Learned estimates of DFT results for possibly hypothetical materials.

We ran ML-DFT (r2SCAN) on Ge2O5 (space group P21) (at 300 K) and found that its median velocity of the phonons responsible for heat conduction is 2.75 km/s.

When ordered Sr₀.₅Ca₃.₅V₃O₇ (space group R3̄, No. 148) (at 300 kelvin) is calculated with ML-DFT (r2SCAN), the median velocity of the phonons responsible for heat conduction is 3.90 km/s.

We ran ML-r²SCAN+rVV10 on PaS₂Br₂ (space group C2/m, No. 12) (at 300 kelvin) and found that its median velocity of the phonons responsible for heat conduction is 1.65 km/s.

When Ga₂Ca₂BaO₆ (space group I4/mmm, No. 139) (at 300 kelvin) is calculated with ML-DFT (r2SCAN), the median velocity of the phonons responsible for heat conduction is 3.11 km/s.